These calculated values have been blurred a little, so none is exact

- bulk hexagonal BN, diffusing Al interstitials [+3]: approximate HSE06 diffusion barrier (within the (0 0 1) plane) 1.11 eV